Surrogate-model predictions for possibly hypothetical materials.

[ML-r2SCAN+rVV10 with HSE06 band edges] P-4m2 Ga2AsP(100) [zincblende (110)] on P4/nmm BaHCl(001): valence offset (film less substrate) = 1.52 eV
[ML-r2SCAN] hexagonal CsCuSb (P6_3mc, hexagonal): phonon-limited resistivity at 300 K = 41.7 μΩ cm
[ML-r2SCAN] rhombohedral SrNiZnGa (R3m, rhombohedral), one nickel and one gallium atom with their lattice sites swapped, charge: 0: energy to exchange two nearby atoms = 0.85 eV
[ML-r2SCAN+rVV10] F-43m SiGe(110) on P63/mmc ScAl3C3(10-10) (remark: this method failed a lab check): work of separation = 1.72 J/m²